Estimated by a model fitted to DFT

surrogate r²SCAN+rVV10 predicts that cubic antiperovskite Na3OCl(100) covered by tetragonal CoPt(001) (remark: this method failed a lab check: work of separation) has an interface separation energy of 1.31 J/m^2.